Machine-learning estimates, not calculations

ML-r²SCAN+rVV10 predicts that tetragonal Zr2Ni(211) grown on tetragonal NbGa3(101) has a work of separation of 3.62 J/m². ML-r²SCAN+rVV10 predicts that the interface between Ru(0001) and Ca-terminated CaTiO3(010) (orthorhombic perovskite type) (remark: this method failed a lab check: a work of adhesion's change between two substrates) has a work of separation of 1.11 J/m². ML-r²SCAN+rVV10 gives hexagonal Pt2Si3(0001) grown on cubic ZnSe(111)A (remark: this method failed a lab check: work of separation) a work of separation of 1.23 J/m². ML-r²SCAN+rVV10 gives orthorhombic Ni2Ge(001) grown on rhombohedral Sb2Te3(0001) (remark: this method failed a lab check: work of separation) a work of separation of 1.48 J/m².